Estimated by a model fitted to DFT

## rhombohedral KNdTe₂(0001) grown on α-Mg₃Sb₂(10-11)
ML-predicted r2SCAN+rVV10 results
work of separation: 0.45 J/m^2

## hexagonal V₂AlC(0001) grown on tetragonal GeO₂(101)
ML-predicted r2SCAN+rVV10 results
remark: this method failed a lab check: work of separation
work of separation: 4.64 J/m^2

## tetragonal TiAl₃(001) grown on orthorhombic SrNbO₃(010)
ML-predicted r2SCAN+rVV10 results
work of separation: 2.54 J/m^2

## Pbcn Mo2C(111) on Fm-3m NbC(100)
ML-predicted r2SCAN+rVV10 results
work of separation: 3.37 J/m^2

## Fm-3m Pd(110) on P4/mmm CoPt(101)
ML-predicted r2SCAN+rVV10 results
work of separation: 3.2 J/m^2

## trigonal IrGe₄(0001) grown on cubic TiC(100)
ML-predicted r2SCAN+rVV10 results
work of separation: 2.07 J/m^2

## hexagonal V₂AlC(10-10) grown on tetragonal MgH₂(100)
ML-predicted r2SCAN+rVV10 results
remark: this method failed a lab check: work of separation
work of separation: 1.39 J/m^2

## tetragonal MoO₂(100) grown on hexagonal YGa₂(10-11)
ML-predicted r2SCAN+rVV10 results
work of separation: 1.69 J/m^2

## Fm-3m Cu(110) on Pmc21 ScAlN2(100) [wurtzite (11-20)]
ML-predicted r2SCAN+rVV10 results
remark: this method failed a lab check: work of separation
work of separation: 1.9 J/m^2

## cubic GeTe(110) grown on cubic Cs₂TeCl₆(110)
ML-predicted r2SCAN+rVV10 results
work of separation: 0.24 J/m^2

## monoclinic TiO(20-1) grown on rock-salt InTe(111)
ML-predicted r2SCAN+rVV10 results
work of separation: 1.68 J/m^2

## Im-3m Mo(100) on Pnma NiGe(101)
ML-predicted r2SCAN+rVV10 results
work of separation: 4.27 J/m^2

## bcc Li(110) grown on hexagonal SrAgP(0001)
ML-predicted r2SCAN+rVV10 results
remark: this method failed a lab check: work of separation
work of separation: 1.42 J/m^2

## C15 HfMo₂(111) grown on hexagonal WS₂(0001)
ML-predicted r2SCAN+rVV10 results
remark: this method failed a lab check: work of separation
work of separation: 1.95 J/m^2

## P63/mcm Zr5Al3C(0001) on P63/mcm Y5Si3(0001)
ML-predicted r2SCAN+rVV10 results
work of separation: 2.69 J/m^2

## cubic ZrRh₃(110) grown on cubic Dy₂O₃(110)
ML-predicted r2SCAN+rVV10 results
remark: this method failed a lab check: work of separation
work of separation: 2.41 J/m^2